Crystal	Symmetry	Method	Reflectance at the local minimum of the reflection spectrum [%]
Al1 Pt1 Ti4	I422	ML-r²SCAN	48.5